Estimates from a network trained on simulations for materials that may not exist (not first-principles results).

[ML-r2SCAN+U+rVV10] SnOBr [#59]: phonon free energy F_ph(50 K) = 39 meV/atom